Estimates for ideal, clean interfaces

We ran estimated r2SCAN+rVV10 on hafnium nitride (100) deposited on magnesium antimonide (0001) (remark: this method failed a lab check: work of separation) and found that its work of separation per unit area is 1.3 J m⁻².